Crystal  Symmetry  Case  Functional  VBM depth below vacuum [eV]
PdNiZnF6  P-31c, #163  (11-24) slab, from the bulk band edges  ML-r2SCAN meta-GGA  7.35
Mg4SiGe3P8O32  P-6m2, #187  (0001) slab, from the bulk band edges  ML-r2SCAN meta-GGA  7.89
BaBLaS4  Pnma, #62  (101) slab, from the bulk band edges  ML-r²SCAN+rVV10  5.72
SrTeSO7  C2/c, #15  (11-2) slab, from the bulk band edges  ML-HSE06 hybrid DFT  8.68
Si3Al4O12  I-43d, #220  (100) slab, from the bulk band edges  ML-r2SCAN meta-GGA  8.77
Y3SbO7  P-1  (001) surface, from the bulk band edges  ML-r2SCAN meta-GGA  5.54
NiAc2O4  P42/ncm, #138  (001) slab, from the bulk band edges  ML-r²SCAN+U  3.43
RhCsF5  Imma, #74  (110) slab, from the bulk band edges  ML-HSE06 hybrid DFT  8.45
CsGaN4H8  P4/n, #85  (100) slab, from the bulk band edges  ML-HSE06 hybrid DFT  5.07
Ba9Cd4Sb2As18  Fdd2  (311) surface, from the bulk band edges  ML-r²SCAN+rVV10  4.02
NpLi3O4  I4/mmm, #139  (001) slab, from the bulk band edges  ML-r2SCAN meta-GGA  3.63
W2Ag2BaO8  P-1, #2  (01-1) slab, from the bulk band edges  ML-r²SCAN+U  6.11